Machine-learning estimates, not calculations

crystal	theory	remark	result
monoclinic CoGe (100) covered by hexagonal Hf (10-11)	estimated r2SCAN+rVV10	-	interface separation energy 4.8 J/m²
Na (110) on OsB2 (210) (ruthenium diboride type)	estimated r2SCAN+rVV10	this method has passed no lab check, and failed one on pairs that react	work of interfacial separation per unit area 1.8 J/m²
Cu3Au(111) on Mo-ended Mo3Si(110) (A15 structure)	estimated r2SCAN+rVV10	this method has passed no lab check, and failed one on pairs that react	work of interfacial separation per unit area 3.9 J/m²
wolframite-type ZnWO4 (110) covered by trigonal SiTe2 (0001)	estimated r2SCAN+rVV10	this method failed a lab check: work of separation	interface separation energy 0.4 J/m²
Cu3Au-type VIr3 (110) covered by hexagonal Ta2GaC (0001)	estimated r2SCAN+rVV10	-	interface separation energy 6.4 J/m²
RuAl (110) on Ga2O3 (010) (β-gallia structure)	estimated r2SCAN+rVV10	this method failed a lab check: a work of adhesion's change between two substrates	work of interfacial separation per unit area 2.4 J/m²
hexagonal MoTe2 (0001) covered by Cu3Au-type VIr3 (111)	estimated r2SCAN+rVV10	this method failed a lab check: work of separation	interface separation energy 1.5 J/m²
TiAl (101) on LaGaO3 (120) (orthorhombic perovskite type)	estimated r2SCAN+rVV10	this method failed a lab check: a work of adhesion's change between two substrates	work of interfacial separation per unit area 2.1 J/m²
hexagonal CuScO2 (11-22) covered by tetragonal TiH2 (101)	estimated r2SCAN+rVV10	this method failed a lab check: work of separation	interface separation energy 1.7 J/m²
In (101) on MgF2 (101) (rutile type)	estimated r2SCAN+rVV10	this method failed a lab check: a work of adhesion's change between two substrates	work of interfacial separation per unit area 0.3 J/m²
Cu (001) on Li3PO4 (110) (lithiophosphate type)	estimated r2SCAN+rVV10	this method failed a lab check: a work of adhesion's change between two substrates	work of interfacial separation per unit area 0.6 J/m²
cubic MgAl2O4 (100) covered by cubic ZrRh3 (100)	estimated r2SCAN+rVV10	this method failed a lab check: work of separation	interface separation energy 2.7 J/m²